{"compound": "Y₄BCl₅", "space_group": "No. 12", "method": "ML-HSE06 hybrid DFT", "estimated band gap Eg [eV]": 0.00}
{"compound": "La3IrRu6S18", "space_group": "P3", "method": "ML-HSE06 hybrid DFT", "estimated band gap Eg [eV]": 1.21}
{"compound": "Pb₃Am₂O₉", "space_group": "No. 15", "method": "ML-HSE06 hybrid DFT", "estimated band gap Eg [eV]": 1.23}
{"compound": "Ba2NiCu3F14", "space_group": "P-3", "method": "ML-HSE06 hybrid DFT", "estimated band gap Eg [eV]": 0.90}
{"compound": "K₂CdGeTe₄", "space_group": "No. 121", "method": "ML-HSE06 hybrid DFT", "estimated band gap Eg [eV]": 1.20}
{"compound": "NaAg₇Hg₁₆Ga₈Se₃₂", "space_group": "No. 121", "method": "ML-HSEsol", "estimated band gap Eg [eV]": 0.65}
{"compound": "CsBaSb", "space_group": "No. 62", "method": "ML-HSE06 hybrid DFT", "estimated band gap Eg [eV]": 1.74}
{"compound": "BaLa₂Se₂S₅", "space_group": "No. 136", "method": "ML-HSE06 hybrid DFT", "estimated band gap Eg [eV]": 2.04}
{"compound": "Tl₉GaTi₃O₁₂", "space_group": "No. 6", "method": "ML-HSE06 hybrid DFT", "estimated band gap Eg [eV]": 2.46}
{"compound": "Rb8Na4TaV3Se16", "space_group": "Pm", "method": "ML-G0W0 with spin-orbit coupling", "estimated band gap Eg [eV]": 2.42}
{"compound": "NaLi₂P₃S₉", "space_group": "No. 1", "method": "ML-GW (G0W0 from r²SCAN)", "estimated band gap Eg [eV]": 4.33}
{"compound": "Ba₂SrZn₃F₁₂", "space_group": "No. 166", "method": "ML-HSE06 hybrid DFT", "estimated band gap Eg [eV]": 6.88}